1. rhombohedral SrSn<sub>2</sub>As<sub>2</sub>(0001) contact to scheelite-type CaZnF<sub>4</sub>(101): ML-r²SCAN+rVV10 with HSE06 band edges (remark: this method failed a lab check) φ<sub>Bn</sub> 2.3 eV
2. Pnma BaH2(100) on Pm-3m RbCaF3(100): ML-r²SCAN+rVV10 with HSE06 band edges E<sub>v</sub>(film) - E<sub>v</sub>(substrate) 4.6 eV
3. amorphous 88.3HfO<sub>2</sub>–6.1Ta<sub>2</sub>O<sub>5</sub>–5.6La<sub>2</sub>O<sub>3</sub> (mol%): ML-r²SCAN with HSE06's shift (remark: a learned potential made the glass; this method failed a lab check) estimated Tauc-plot optical bandgap 5.2 eV
4. CuTe [Im-3]: ML-r²SCAN+rVV10 estimated band gap E<sub>g</sub> 0.0 eV
5. Cu3Zn4 [I-43m], (110) surface: ML-r2SCAN ΔE<sub>ads</sub>(NH<sub>3</sub>) at the r²SCAN level -0.6 eV
6. BeSnO3 [P-1], (102) surface: ML-r2SCAN E<sub>vac</sub> − E<sub>VBM</sub> 7.1 eV
7. monolayer TiS3 on TaS2: ML-r²SCAN+rVV10 with HSE06 band edges (remark: this method failed a lab check) φ<sub>Bn</sub> 0.9 eV
8. amorphous SiO2/HfO2 with an oxide layer of Ti: ML-r2SCAN (remark: a learned potential made the glass; this method failed a lab check; the HfO2 is largely crystalline) Vth change -0.09 V
9. tantalum cobalt germanide (TaCo<sub>6</sub>Ge<sub>4</sub>) [R-3m], cobalt–germanium anti-site defect pair, charge: 0: ML-r2SCAN formation energy of a close antisite pair 1.7 eV
10. Ba<sub>2</sub>MnAl<sub>6</sub>As<sub>2</sub>Rh<sub>2</sub> [P-6m2]: ML-r2SCAN bulk modulus 75 GPa
11. gallium cesium oxide (Ga<sub>3</sub>CsO<sub>6</sub>) [Cmc2<sub>1</sub>]: ML-r2SCAN (remark: without LO-TO splitting) top zone-centre optical mode 886 cm-1
12. iridium silicide (IrSi<sub>2</sub>) [Cmce], iridium–silicon anti-site defect pair, charge: 0: ML-r2SCAN formation energy of a close antisite pair 2.7 eV
13. Fe<sub>60</sub>P<sub>17</sub>Co<sub>23</sub> metallic glass: ML-r2SCAN (remark: a learned potential made the glass; the modulus is about 15% above a fully relaxed glass's) Young's modulus (Y) 152 GPa
14. MgAlNiSnIr28 [I-4m2]: ML-HSE06 estimated band gap E<sub>g</sub> 0.0 eV
15. PrCuS2(001) on calcium fluoride (110): ML-r²SCAN+rVV10 (remark: this method failed a lab check) interfacial work of separation 0.6 J/m^2
16. CdSO4·H2O [P21/c], at 300 K: ML-r2SCAN k<sub>L</sub> (no isotope scattering) 1.4 W/m·K
17. ordered Sr<sub>0.875</sub>Ca<sub>0.125</sub>(11-20) surface [P-6m2]: ML-r2SCAN WF 2.6 eV
18. CuBePO<sub>4</sub> [Cmcm]: ML-r2SCAN G 65 GPa
19. V6CrGa [Amm2]: ML-r2SCAN formation enthalpy -0.1 eV/atom
20. amorphous H32Si46C16N6 at 2.142 g/cm³: ML-r²SCAN+rVV10 (remark: a learned potential made the glass) formation energy 0.0 eV/atom
21. Gd8TmAl7O24 [P-1]: ML-HSE06 (remark: 4f levels left out) estimated band gap E<sub>g</sub> 6.6 eV
22. Lu3Ga on amorphous HfO2: ML-r2SCAN (remark: a learned potential made the glass; this method failed a lab check) effective work function of the metal on the dielectric 3.3 eV
23. Sr-Cu-Al compound SrCuAl [P-6m2]: ML-r2SCAN formation enthalpy -0.1 eV/atom
24. barium niobium oxide (BaNb<sub>4</sub>O<sub>11</sub>) [P6<sub>3</sub>22]: ML-r²SCAN+U average linear thermal expansivity at T = 300 K 8 ppm/°C